bilayer LiTa2S4 / ML-r²SCAN+rVV10 (remark: this method failed a lab check) / separation work 0.395 J m-2
bilayer MoCdSO6 / ML-r²SCAN+rVV10 (remark: this method failed a lab check) / separation work 0.452 J m-2
2L-TaTe2I2 / ML-r²SCAN+rVV10 (remark: this method failed a lab check) / separation work 0.243 J m-2
bilayer LuSCl / ML-r²SCAN+rVV10 (remark: this method failed a lab check) / separation work 0.221 J m-2
2L-HfSe3 / ML-r²SCAN+rVV10 (remark: this method failed a lab check) / separation work 0.339 J m-2
2L-VTe2 / ML-r²SCAN+rVV10 (remark: this method failed a lab check) / separation work 0.361 J m-2
2L-VSiTe3 / ML-r²SCAN+rVV10 (remark: this method failed a lab check) / separation work 0.290 J m-2
2L-LuSbS3 / ML-r²SCAN+rVV10 (remark: this method failed a lab check) / separation work 0.295 J m-2
bilayer Sr2Tl2Se5 / ML-r²SCAN+rVV10 (remark: this method failed a lab check) / separation work 0.312 J m-2
2L-Ta2O5 / ML-r²SCAN+rVV10 (remark: this method failed a lab check) / separation work 0.434 J m-2
bilayer Mn2SbTe2 / ML-r²SCAN+rVV10 (remark: this method failed a lab check) / separation work 0.441 J m-2
bilayer CrS2F2 / ML-r²SCAN+rVV10 (remark: this method failed a lab check) / separation work 0.279 J m-2
2L-MnO / ML-r²SCAN+rVV10 (remark: this method failed a lab check) / separation work 0.434 J m-2
2L-LuAsS4 / ML-r²SCAN+rVV10 (remark: this method failed a lab check) / separation work 0.239 J m-2
2L-AgBiP2Se6 / ML-r²SCAN+rVV10 (remark: this method failed a lab check) / separation work 0.262 J m-2
2L-CoTi2N2S2 / ML-r²SCAN+rVV10 (remark: this method failed a lab check) / separation work 0.364 J m-2
2L-Zr2PS2 / ML-r²SCAN+rVV10 (remark: this method failed a lab check) / separation work 0.327 J m-2
2L-Ti5P2Te4 / ML-r²SCAN+rVV10 (remark: this method failed a lab check) / separation work 0.379 J m-2
2L-ZrYS4 / ML-r²SCAN+rVV10 (remark: this method failed a lab check) / separation work 0.352 J m-2
2L-Mg2Tl2Se5 / ML-r²SCAN+rVV10 (remark: this method failed a lab check) / separation work 0.284 J m-2
2L-Nb2CSe2 / ML-r²SCAN+rVV10 (remark: this method failed a lab check) / separation work 0.386 J m-2
2L-TeO3 / ML-r²SCAN+rVV10 (remark: this method failed a lab check) / separation work 0.486 J m-2
bilayer YAgSb2Se6 / ML-r²SCAN+rVV10 (remark: this method failed a lab check) / separation work 0.327 J m-2
bilayer Lu2PSe2 / ML-r²SCAN+rVV10 (remark: this method failed a lab check) / separation work 0.324 J m-2